Task: estimate the ML-r2SCAN meta-GGA result for TlSbV2O8 (Pnma).
Answer: hole effective mass along the c axis 12.0 m_0

Task: estimate the ML-r2SCAN meta-GGA result for TlNbV2O8 (Pnma).
Answer: hole effective mass along the c axis 8.1 m_0

Q: What does ML-r2SCAN meta-GGA give for VLiRb₂O₄ (Cmc2₁)?
A: The hole effective mass along the c axis is 8.4 m_0.

Q: What does ML-r2SCAN meta-GGA give for SrRhO4 (P21/c)?
A: The hole effective mass along the c axis is 9.1 m_0.

Task: estimate the ML-r²SCAN+U result for Sr₂Al₃SbP₆O₂₄ (R3).
Answer: hole effective mass along the c axis 9.0 m_0

Q: What does ML-r²SCAN+rVV10 give for Cd₂HgMgTe₄ (I-42m)?
A: The hole effective mass along the c axis is 0.64 m_0.

Task: estimate the ML-r²SCAN+U result for HCoO₂ (I-42d).
Answer: hole effective mass along the c axis 4.3 m_0

Q: What does ML-r2SCAN meta-GGA give for Ho₃BO₆ (Cmc2₁)?
A: The hole effective mass along the c axis is 1.35 m_0.

Q: What does ML-r2SCAN meta-GGA give for Hf₂LaF₁₁ (Ibam)?
A: The hole effective mass along the c axis is 11.4 m_0.

Task: estimate the ML-r²SCAN+U result for NaVH₂P₂O₈ (P2₁2₁2).
Answer: hole effective mass along the c axis 10.7 m_0

Task: estimate the ML-r2SCAN meta-GGA result for ZrScSbO₆ (P-31c).
Answer: hole effective mass along the c axis 1.55 m_0

Task: estimate the ML-r²SCAN+U result for VZrO₄ (I4₁/a).
Answer: hole effective mass along the c axis 5.5 m_0

Q: What does ML-r2SCAN meta-GGA give for CsV3In3PS4O24 (P21)?
A: The hole effective mass along the c axis is 26.9 m_0.

Q: What does ML-r2SCAN meta-GGA give for PdO₅Se (C2/c)?
A: The hole effective mass along the c axis is 1.13 m_0.

Task: estimate the ML-r2SCAN meta-GGA result for PbMnLi₂Se₄ (Pmn2₁).
Answer: hole effective mass along the c axis 2.96 m_0

Q: What does ML-r²SCAN+rVV10 give for Rb6WO6 (R-3)?
A: The hole effective mass along the c axis is 13.4 m_0.

Q: What does ML-r2SCAN meta-GGA give for TiInPO₆ (P-31c)?
A: The hole effective mass along the c axis is 1.96 m_0.

Task: estimate the ML-r2SCAN meta-GGA result for RhCrBa₃O₆ (R-3c).
Answer: hole effective mass along the c axis 3.1 m_0

Task: estimate the ML-r2SCAN meta-GGA result for Cu₂Na₄Ra₃K₃H₁₅ (Cm).
Answer: hole effective mass along the c axis 2.41 m_0

Task: estimate the ML-r²SCAN+rVV10 result for Rb2Cs2BeP2 (R-3m).
Answer: hole effective mass along the c axis 1.56 m_0

Task: estimate the ML-r2SCAN meta-GGA result for SbB7O12 (P1).
Answer: hole effective mass along the c axis 3.3 m_0

Task: estimate the ML-r²SCAN+rVV10 result for Cs2ZnCdP2 (P-4m2).
Answer: hole effective mass along the c axis 7.0 m_0

Q: What does ML-r²SCAN+rVV10 give for Ir₂H₁₀Cl₂N₂Pt (P4/mnc)?
A: The hole effective mass along the c axis is 0.69 m_0.

Task: estimate the ML-r2SCAN meta-GGA result for Mg2Al2Se5 (P-3m1).
Answer: hole effective mass along the c axis 18.0 m_0